Estimates for ideal, clean interfaces

crystal; theory; remark; ideal work of separation [J/m²]
LiC (101) with a TaAs (101) overlayer; ML-estimated r2SCAN+rVV10; this method failed a lab check: work of separation; 0.97
Nb(110) on MoB(110) (α-MoB structure); ML-estimated r2SCAN+rVV10; this method has passed no lab check, and failed one on pairs that react; 4.36
NaF (100) with a RbTmS₂ (10-11) overlayer; ML-estimated r2SCAN+rVV10; -; 0.23
R-3m Tl2O(0001) on C2/c ZrMo2O8(11-1); ML-estimated r2SCAN+rVV10; -; 0.37